tetragonal InSiTe₄ in No. 125 by ML-DFT-HSE06 → estimated fundamental gap including spin–orbit effects 0.13 eV